Estimates for ideal, clean interfaces

* Cmcm YGe3(001) on Im-3m Na(110): ML-predicted r²SCAN+rVV10 work of separation 1.1 J/m²
* tetragonal BaO2 (001) with a perovskite LaRhO3 (100) overlayer: ML-predicted r²SCAN+rVV10 work of separation 1 J/m²
* zircon-type TbAsO4 (110) with a rock-salt KI (100) overlayer: ML-predicted r²SCAN+rVV10 work of separation 0.3 J/m²
* cubic TaN (100) with a cubic HfRu (100) overlayer: ML-predicted r²SCAN+rVV10 work of separation 5.2 J/m²